# Learned estimates of DFT results for materials that may not exist (not simulated directly)

crystal; theory; remark; rigid work of separation [J/m2]
Al3Hf on amorphous HfO2 with 7 O/nm² between them; ML-r²SCAN; a learned potential made the glass; 3.1
crystalline W₃AlC₄–amorphous Al₂O₃ interface, interfacial oxygen 2 nm⁻²; ML-r²SCAN; a learned potential made the glass; 2.2
crystalline Hf₃TiC₄–amorphous HfO₂ interface; ML-r²SCAN; a learned potential made the glass; 1.9
crystalline Ta3Ni on amorphous HfO2 with 2 O/nm² between them; ML-r²SCAN; a learned potential made the glass; 3.5
crystalline Ti3HfC4 on amorphous HfO2 with 2 O/nm² between them; ML-r²SCAN; a learned potential made the glass; 4.0
Co₃Ni–amorphous HfO₂ interface; ML-r²SCAN; a learned potential made the glass; 2.0
crystalline NbPbN₂–amorphous ZrO₂ interface; ML-r²SCAN; a learned potential made the glass; 1.3
Ti3Cu on amorphous ZrO2 with 7 O/nm² between them; ML-r²SCAN; a learned potential made the glass; 3.8
LuRu–amorphous Al₂O₃ interface; ML-r²SCAN; a learned potential made the glass; 3.0
crystalline Mo3TaC4 on amorphous ZrO2; ML-r²SCAN; a learned potential made the glass; 1.6
Mn₃Mg–amorphous SiO₂ interface; ML-r²SCAN; a learned potential made the glass; 1.2
crystalline Mo3Ti on amorphous ZrO2; ML-r²SCAN; a learned potential made the glass; 3.2
PtY–amorphous ZrO₂ interface; ML-r²SCAN; a learned potential made the glass; 3.1
Re₃Zr–amorphous HfO₂ interface; ML-r²SCAN; a learned potential made the glass; 3.3
largely disordered Tc₃Zr–amorphous ZrO₂ interface; ML-r²SCAN; a learned potential made the glass; 3.8
Os₃Ta–amorphous SiO₂ interface; ML-r²SCAN; a learned potential made the glass; 1.4